These calculated values have been blurred a little, so none is exact.

The substitutional impurity energy in the second atomic plane of silicon, referenced to the principal interface site for Tl in place of Ge or Si at the interface of Ge on Si(001) (1.69×10¹⁴ per cm²), according to approximate DFT (r2SCAN), is 0.41 eV.
With the approximate hybrid DFT (HSE06) functional, the interstitial site energy at the interface, referenced to the main interface site for interstitial H at the Ge/Si(111) interface (1.95×10¹⁴ per cm²) works out to about -0.04 eV.
In the approximate hybrid DFT (HSE06) description of interstitial H at the Al0.25Ga0.75As/GaAs(001) interface (1.56×10¹⁴ per cm²), the ΔE (interstitial in Al0.25Ga0.75As interior minus main interface site) is -0.03 eV.
The entry for substitutional Fe on the Al or In site at the In0.5Al0.5As/InP(001) heterointerface (1.43×10¹⁴ per cm²) records the approximate DFT (r2SCAN) ΔE (substituting for Al in bulk In0.5Al0.5As, relative to the main interface site) as 0.12 eV.
Entry for the GaAs/Ge(110) heterojunction with B replacing an interfacial Ge atom (1.46×10¹⁴ per cm²): approximate DFT (r2SCAN) energy with respect to the main interfacial site when replacing Ge in the first atomic layer of germanium = about 0.06 eV.
The predicted relative energy when substituting for As in the first GaAs atomic layer (main interface site = 0) for Te in place of As at the interface of Al0.5Ga0.5As on GaAs(001) (1.56×10¹⁴ per cm²), using approximate hybrid DFT (HSE06), is about 0.07 eV.
The approximate DFT (r2SCAN) substitutional impurity energy in the second atomic plane of germanium, referenced to the principal interface site for Se in place of Ge at the interface of GaAs on Ge(110) (1.46×10¹⁴ per cm²) is about 0.33 eV.
With the approximate DFT (r2SCAN) functional, the substitutional impurity energy in the second atomic plane of germanium, referenced to the principal interface site for substitutional Bi on Ge or Si sites at the Ge/Si(110) interface (1.59×10¹⁴ per cm²) works out to about 0.02 eV.
The approximate hybrid DFT (HSE06) functional places the ΔE (substituting for N in bulk GaN, relative to the main interface site) for In0.25Ga0.75N on (0001) GaN with Se substitution for N at the interface (2.85×10¹⁴ per cm²) at 0.5 eV.
In this work, the total energy with the impurity replacing Si in the interior of Si minus that with it at the main interface site for substitutional Al on Ge or Si sites at the Si0.5Ge0.5/Si(111) interface (1.95×10¹⁴ per cm²) (remark: the alloy is an ordered stand-in) at the approximate hybrid DFT (HSE06) level is about 0.3 eV.
For the total energy with the impurity replacing Si in the interior of Si minus that with it at the main interface site for substitutional C on Ge or Si sites at the Si0.5Ge0.5/Si(001) interface (1.69×10¹⁴ per cm²) (remark: the alloy is an ordered stand-in), the approximate hybrid DFT (HSE06) value is about 0.07 eV.
Here the ΔE (substituting for Si in bulk Si0.5Ge0.5, relative to the main interface site) for substitutional Be on Ge or Si sites at the Si0.5Ge0.5/Si(110) interface (1.19×10¹⁴ per cm²) (remark: the alloy is an ordered stand-in) is given by approximate DFT (r2SCAN) as -0.09 eV.
As for substitutional Mn on the Al or Ga site at the AlN/GaN(0001) heterointerface (2.85×10¹⁴ per cm²) (remark: a nearly equal site gives another shift), the energy to move the dopant from the main interface site to the Ga site in the third atomic layer of GaN with approximate DFT (r2SCAN) comes out at about 0.06 eV.
[approximate DFT (r2SCAN)] The relative energy when substituting for As in the first In0.25Ga0.75As atomic layer (main interface site = 0) for P in place of As at the interface of In0.25Ga0.75As on GaAs(001) (1.56×10¹⁴ per cm²) is 0.03 eV.
We consider substitutional Sn on the Ga or In site at the In0.25Ga0.75As/GaAs(001) heterointerface (1.56×10¹⁴ per cm²), for which the approximate DFT (r2SCAN) relative energy when substituting for Ga in the first GaAs atomic layer (main interface site = 0) is about 0.0 eV.
The ΔE (substituting for Ga in bulk Al0.25Ga0.75N, relative to the main interface site) for substitutional Sc on the Al or Ga site at the Al0.25Ga0.75N/GaN(0001) heterointerface (2.85×10¹⁴ per cm²), according to approximate DFT (r2SCAN), is about 0.0 eV.
The approximate hybrid DFT (HSE06) data give the ΔE (substituting for As in bulk GaAs, relative to the main interface site) for Al0.25Ga0.75As on (001) GaAs with C substitution for As at the interface (1.56×10¹⁴ per cm²) as about 0.15 eV.
